Estimated by a model fitted to DFT

According to ML-HSE06, the W-on-Hf substitution with the V_Hf defect as its nearest neighbour in HfO2 [Pca21] (remark: shallow levels aren't counted) has a thermodynamic -2/-3 level above the valence band of 3.92 eV.